These calculated values have been blurred a little, so none is exact

[approximate HSE06] monoclinic ZrO2, one Nb atom in place of a host Zr atom as a nearest neighbour of interstitial F (remark: Nb_Zr–F_i can rearrange into a lower defect): ε(0/-1) − E_V = 3.86 eV
[approximate HSE06] α-quartz SiO2, O vacancy with the O monovacancy as its nearest neighbour: binding energy of the neutral pair = -0.12 eV
[approximate HSE06] HfZrO4 [Pc], Al replacing a Hf atom next to an Y_Zr substitution, an ordered alloy (remark: the host may rearrange around Al_Hf–Y_Zr(0)): binding energy (positive if they attract) (between neutral defects) = 1.63 eV
[approximate HSE06] polar orthorhombic HfO2, Sr on Hf's site next to Ti on Hf's site (remark: the host may rearrange around Sr_Hf–Ti_Hf(0)): binding energy in the neutral charge state = 0.62 eV
[approximate HSE06] diamond cubic Si, Al on Si's site next to Al on Si's site: pair binding energy at total charge -2 = -0.51 eV
[approximate HSE06] wurtzite AlN [P63mc], B_Al-C_N complex: binding energy (positive if they attract) (between neutral defects) = 0.38 eV
[approximate r2SCAN] GeO2 [P3121], arsenic migration by the interstitial mechanism, α-quartz, charge -1: long-range migration barrier (at least along [0 0 1]) = 1.28 eV
[approximate HSE06] β-Si3N4, C replacing a Si atom paired with Hf in place of one Si atom: transition level for +1/0 relative to the VBM = 1.31 eV
[approximate HSE06] zinc-blende GaSb [F-43m], single Ga atom replacing Sb and a single Te atom replacing Sb on neighbouring sites: binding energy (positive if they attract) (Fermi level at mid-gap) = 0.67 eV
[approximate HSE06] h-BN, interstitial H atom as a nearest neighbour of an extra H atom between lattice sites: ε(0/-2) referenced to the valence band edge = 4.55 eV
[approximate r2SCAN] Y2O3, N on the O site paired with a O vacancy in charge state -1, bixbyite (remark: At the highest saddle the closed shell isn't the lowest electronic state): kinetic barrier to long-range diffusion (in all three dimensions) = 2.63 eV
[approximate HSE06] hafnon, HfSiO4, B_Si-N_O complex: pair binding energy at total charge -1 = 0.14 eV
[approximate r2SCAN] WS2 [P63/mmc], diffusing Sn interstitials, q = +2, bulk 2H (remark: r2SCAN's barrier changed by -0.31 eV from the smaller supercell to the larger, so it may not be converged in the cell's size): migration barrier (within the (0 0 1) plane) = 1.81 eV
[approximate r2SCAN] Ga2O3, Cu(i)(+2), β-phase, unpaired electrons: 1: migration barrier (along [0 1 0]) = 0.13 eV
[approximate HSE06] hexagonal La2O3, N substituting for O immediately neighbouring Si on the La sublattice: binding energy (positive if they attract) (N_O(-1) + Si_La(+1) → N_O–Si_La(0)) = 0.33 eV
[approximate HSE06] zinc-blende GaAs, As on Ga's site next to Ga on As's site: complex binding energy with E_F at mid-gap = 2.12 eV